Estimates from a network trained on simulations for real and hypothetical materials

Within ML-DFT-r2SCAN, amorphous SiO₂/HfO₂ with a dipole layer of Nb oxide (10.9×10¹⁴ cations/cm²) (remark: a learned potential made the glass; this method failed a lab check; the HfO2 is largely crystalline) is found to have a gate threshold voltage shift of -0.238 V.

(Ac,Tl)Ox-inserted amorphous SiO₂/HfO₂ (inserted cations: 50% Ac, 50% Tl) was studied in ML-DFT-r2SCAN (remark: a learned potential made the glass; this method failed a lab check; the HfO2 is largely crystalline), where its gate threshold voltage shift equals -0.909 V.

Within ML-DFT-r2SCAN, a stack with a mixed oxide of lanthanum (50%) and samarium (50%) between amorphous SiO₂ and amorphous HfO₂ at a coverage of 3.6×10¹⁴ cations/cm² (remark: a learned potential made the glass; this method failed a lab check; the HfO2 is largely crystalline) is found to have a gate threshold voltage shift of -0.580 V.

(Ho,W)Ox-inserted amorphous SiO₂/HfO₂ (inserted cations: 50% Ho, 50% W) was studied in ML-DFT-r2SCAN (remark: a learned potential made the glass; this method failed a lab check; the HfO2 is largely crystalline), where its gate threshold voltage shift equals -0.187 V.

amorphous SiO2/HfO2 with an oxide layer of 75% Rb and 25% Tl was studied in ML-DFT-r2SCAN (remark: a learned potential made the glass; this method failed a lab check; the HfO2 is largely crystalline), where its gate threshold voltage shift equals -1.891 V.

Within ML-DFT-r2SCAN, amorphous SiO₂/HfO₂ with a dipole layer of U oxide (3.6×10¹⁴ cations/cm²) (remark: a learned potential made the glass; this method failed a lab check; the HfO2 is largely crystalline) is found to have a gate threshold voltage shift of -0.257 V.

amorphous SiO₂/HfO₂ with a dipole layer of Tm oxide (3.6×10¹⁴ cations/cm²) was studied in ML-DFT-r2SCAN (remark: a learned potential made the glass; this method failed a lab check; the HfO2 is largely crystalline), where its gate threshold voltage shift equals -0.244 V.

(Al,Mg)Ox-inserted amorphous SiO₂/HfO₂ (inserted cations: 50% Al, 50% Mg) was studied in ML-DFT-r2SCAN (remark: a learned potential made the glass; this method failed a lab check; the HfO2 is largely crystalline), where its gate threshold voltage shift equals -0.129 V.

Within ML-DFT-r2SCAN, amorphous SiO2/HfO2 with an oxide layer of 50% Mo and 50% Ce, at 10.9×10¹⁴ cations/cm² (remark: a learned potential made the glass; this method failed a lab check; the HfO2 is largely crystalline) is found to have a gate threshold voltage shift of -0.460 V.

Within ML-DFT-r2SCAN, (Ta,Tm)Ox-inserted amorphous SiO₂/HfO₂ (inserted cations: 50% Ta, 50% Tm) (remark: a learned potential made the glass; this method failed a lab check; the HfO2 is largely crystalline) is found to have a gate threshold voltage shift of -0.083 V.

(Na,Mo)Ox-inserted amorphous SiO₂/HfO₂ (inserted cations: 75% Na, 25% Mo) was studied in ML-DFT-r2SCAN (remark: a learned potential made the glass; this method failed a lab check; the HfO2 is largely crystalline), where its gate threshold voltage shift equals -1.397 V.

Within ML-DFT-r2SCAN, amorphous SiO2/HfO2 with an oxide layer of 75% Pb and 25% Ca (remark: a learned potential made the glass; this method failed a lab check; the HfO2 is largely crystalline) is found to have a gate threshold voltage shift of -0.913 V.

amorphous SiO2/HfO2 with an oxide layer of 50% Ag and 50% Tm, at 10.9×10¹⁴ cations/cm² was studied in ML-DFT-r2SCAN (remark: a learned potential made the glass; this method failed a lab check; the HfO2 is largely crystalline), where its gate threshold voltage shift equals -0.814 V.

(La,Nb)Ox-inserted amorphous SiO₂/HfO₂ (inserted cations: 75% La, 25% Nb) was studied in ML-DFT-r2SCAN (remark: a learned potential made the glass; this method failed a lab check; the HfO2 is largely crystalline), where its gate threshold voltage shift equals -0.504 V.

(Ra,Ba)Ox-inserted amorphous SiO₂/HfO₂ (inserted cations: 75% Ra, 25% Ba) was studied in ML-DFT-r2SCAN (remark: a learned potential made the glass; this method failed a lab check; the HfO2 is largely crystalline), where its gate threshold voltage shift equals -1.224 V.

amorphous SiO2/HfO2 with an oxide layer of Ce was studied in ML-DFT-r2SCAN (remark: a learned potential made the glass; this method failed a lab check; the HfO2 is largely crystalline), where its gate threshold voltage shift equals -0.486 V.